# ML estimates (not simulated directly)

crystal & symmetry & system & functional & remark & result \\
\hline
Co3Nb2Zr & P4/mmm & - & ML-r²SCAN & - & hyperbolic bandwidth 0.000 eV \\
Ba5FeY4 & P4/mmm & - & ML-r²SCAN & - & d(log moment)/d(log volume) 0.48 \\
ordered MgSn0.5Ge0.5As2 & I-4 & - & ML-r2SCAN+rVV10 & - & vibrational Helmholtz energy A_vib at 298 K -19 meV/atom \\
GaIn2Pd9 & P4/mmm & - & ML-r²SCAN & - & lowest plasma frequency ω_p 4.34 eV \\
C16H12CuBr4O4 & C2/c & - & ML-HSE & - & estimated E_g^dir 3.11 eV \\
IO3Sr2Tl & P4/nmm & - & ML-r2SCAN with spin–orbit coupling & - & conduction-band spin-splitting coefficient α 0.0000 eV Å \\
HfCa & P63/mmc & - & ML-r²SCAN & - & Poisson ratio 0.244 \\
As4B2GeO13Si & P1 & - & ML-r²SCAN & - & electron Fröhlich coupling constant 3.8 \\
Bi4In3Sr4Tl & Cmc21 & - & ML-r²SCAN & - & imaginary dielectric function ε_2 (interband only) at 5 eV 5.38 \\
ordered InSb0.75P0.25 & Pm-3m & - & ML-r2SCAN+rVV10 & - & net spin moment 0.000 μ_B/atom \\
C6H2O2Cl4 & P21/c & - & ML-r2SCAN+rVV10 shifted to the HSE06 gap & - & estimated optical absorption onset relative to E_g 0.095 eV \\
Bi3Al5O12 & Ia-3d & Cr on Al's site & ML-HSE & further charges may be stable & (−/0) acceptor level below the conduction band 1.53 eV \\
Pd3RhSi2 & Pmc21 & - & ML-r²SCAN & - & ħω_p (max) 3.79 eV \\
sodium metaniobate (NaNbO3) & Pbcm & - & ML-r2SCAN with spin–orbit coupling & - & valence-band spin splitting Δ_v 0.00 meV \\
CsMgS3Y & Cmcm & - & ML-r2SCAN+rVV10 & - & estimated E_g^dir 3.41 eV \\
Br4CuGa & P-42c & - & ML-r2SCAN+rVV10 shifted to the HSE06 gap & - & n_⊥c (λ = 589 nm) 1.99 \\
O8P2SrZr & P-3m1 & - & ML-r2SCAN shifted to the HSE06 gap & - & Abbe's number 48.4 \\
As4CaO15Ta2Tl2 & C2/c & - & ML-r²SCAN & - & Fröhlich electron-phonon coupling parameter for holes 7.3 \\
BaNi4O8 & P6/m & - & ML-GW (G0W0@HSE06) & - & estimated fundamental gap including spin–orbit effects 2.00 eV \\
KNpO2(CO3) & Pmn21 & - & ML-r2SCAN and HSE06 & - & highest polar LO phonon frequency 1598 cm-1 \\
Se2Y2Zn & I4/mmm & - & ML-r2SCAN+rVV10 & - & visible light transmittance of a 10 nm film 59.8 % \\
ordered AgBTe0.5Se1.5 & P1 & - & ML-r2SCAN+rVV10 & - & mean sound speed 2.16 km s⁻¹ \\
As2O8PbSr & C2/m & - & ML-HSE06, of the electrons alone, at long wavelengths & - & birefringence magnitude 0.093 \\
Bi8Mg15Pd5Te8 & P63/mmc & - & ML-r²SCAN & - & spectral reflectance R(λ) at 650 nm 39.5 % \\
Ga2Pt3Y & Cmc21 & - & ML-r²SCAN & - & ε′(633 nm) -0.4 \\
rubidium fluoride (RbF) & Fm-3m & - & ML-r²SCAN & - & reflectivity below the band gap 0.0315 \\
Ac2Bi3Ga5 & P-4m2 & - & ML-r²SCAN & - & mean atomic volume 27.5 Å³ per atom \\
ordered La2PS0.5Se0.5 & P2/m & - & ML-r2SCAN+rVV10 & - & formation energy with SOC -2.17 eV/atom \\
Ba4Fe4NiO15S & Pnma & at T = 300 K & ML-r²SCAN & - & median group velocity of heat-carrying phonons 2.72 km s⁻¹ \\
Ca2Ge2InNa & Pnma & - & ML-r²SCAN & - & effective mass of holes in the c direction 0.64 m0 \\
Co2O5Zr & Cmcm & - & ML-r²SCAN & - & Fröhlich electron-phonon coupling parameter for holes 2.40 \\